At the ML-DFT-r2SCAN level, a Pt3Y gate on ZrO2, with 2 O/nm² at the interface (remark: a learned potential made the glass; this method failed a lab check) shows an effective workfunction Φ_eff of 4.62 eV.
At the ML-DFT-r2SCAN level, ordered In0.75Al1.25O3 (Ama2) shows an electronic contribution to the dielectric constant of 3.47.
At the ML-r2SCAN+rVV10 with HSE06 band edges level, cubic MgO(100)/orthorhombic YScO3(100) shows a valence-band edge of MgO above that of YScO3 of 0.23 eV.
According to ML-r2SCAN+rVV10, two-layer Ta2NiSe6 (remark: this method failed a lab check) has a work of adhesion (W_ad) of 0.336 J m⁻².